Properties predicted by machine learning for materials that may not exist (not first-principles results):

[ML-r2SCAN+rVV10 with HSE06 band edges] hexagonal carbon(0001)/Si3Ge(112) [diamond structure (110)] (remark: this method failed a lab check): electron barrier height = 0.47 eV
[ML-r2SCAN+rVV10 with HSE06 band edges] AuSn(10-10)/tetragonal zirconia(100) (remark: this method failed a lab check): electron barrier height = 1.75 eV
[ML-r2SCAN+rVV10 with HSE06 band edges] I4/mcm Ta2Ni(110) on Ia-3 La2O3(110) (remark: this method failed a lab check): electron barrier height = 0.75 eV
[ML-r2SCAN+rVV10 with HSE06 band edges] Pm-3m RuAl(100) on P21/m TiS3(001) (remark: this method failed a lab check): electron barrier height = 0.07 eV
[ML-r2SCAN+rVV10 with HSE06 band edges] tantalum nitride (11-20) [P-62m]/strontium hafnate (010) (remark: this method failed a lab check): electron barrier height = 3.16 eV
[ML-r2SCAN+rVV10 with HSE06 band edges] magnesium(0001)/calcium oxide (100), lattice match 2 (remark: this method failed a lab check): electron barrier height = 1.79 eV
[ML-r2SCAN+rVV10 with HSE06 band edges] diyttrium carbide (10-14)/aluminum arsenide (100) (remark: this method failed a lab check): electron barrier height = 0.67 eV
[ML-r2SCAN+rVV10 with HSE06 band edges] CaAg(001)/rhombohedral lanthanum aluminate (0001), lattice match 3 (remark: this method failed a lab check): electron barrier height = 0.64 eV
[ML-r2SCAN+rVV10 with HSE06 band edges] indium(101)/zinc tin antimonide (110) (remark: this method failed a lab check): electron barrier height = 0.29 eV
[ML-r2SCAN+rVV10 with HSE06 band edges] hafnium nitride (100)/nickel bromide (0001) (remark: this method failed a lab check): electron barrier height = 1.04 eV
[ML-r2SCAN+rVV10 with HSE06 band edges] YPd3(110)/cubic germanium telluride (100) (remark: this method failed a lab check): electron barrier height = 0.44 eV
[ML-r2SCAN+rVV10 with HSE06 band edges] P42/mnm IrO2(110) on Aea2 Si2CN4(100) (remark: this method failed a lab check): electron barrier height = 4.24 eV
[ML-r2SCAN+rVV10 with HSE06 band edges] Fd-3m YNi2(100) on Imma Ca2ZrO4(010) [spinel (110)] (remark: this method failed a lab check): electron barrier height = 0.96 eV
[ML-r2SCAN+rVV10 with HSE06 band edges] TiRu(110)/bismuth dioxide (100) (remark: this method failed a lab check): electron barrier height = 0.43 eV
[ML-r2SCAN+rVV10 with HSE06 band edges] tantalum disulfide (0001)/zinc oxide (11-20) (remark: this method failed a lab check): electron barrier height = 1.69 eV
[ML-r2SCAN+rVV10 with HSE06 band edges] P63/mmc V2AlC(0001) on P4/nmm CaHI(001) (remark: this method failed a lab check): electron barrier height = 0.70 eV
[ML-r2SCAN+rVV10 with HSE06 band edges] tantalum(110)/zinc monoarsenide (001) (remark: this method failed a lab check): electron barrier height = 0.76 eV
[ML-r2SCAN+rVV10 with HSE06 band edges] gold(111)/Bi2GeO5(110) (remark: this method failed a lab check): electron barrier height = 1.64 eV
[ML-r2SCAN+rVV10 with HSE06 band edges] SrGa4(101)/barium antimonate (11-20) (remark: this method failed a lab check): electron barrier height = 0.74 eV
[ML-r2SCAN+rVV10 with HSE06 band edges] potassium(100)/BaAgP(10-10), lattice match 2 (remark: this method failed a lab check): electron barrier height = 0.31 eV
[ML-r2SCAN+rVV10 with HSE06 band edges] LaZn(110)/aluminum nitride (11-20) (remark: this method failed a lab check): electron barrier height = 2.64 eV
[ML-r2SCAN+rVV10 with HSE06 band edges] tungsten mononitride (0001)/lanthanum oxyorthosilicate (010) (remark: this method failed a lab check): electron barrier height = 2.46 eV
[ML-r2SCAN+rVV10 with HSE06 band edges] zinc(10-10)/strontium carbonate (001) (remark: this method failed a lab check): electron barrier height = 2.88 eV
[ML-r2SCAN+rVV10 with HSE06 band edges] zirconium(0001)/beryllium carbide (111) (remark: this method failed a lab check): electron barrier height = 1.05 eV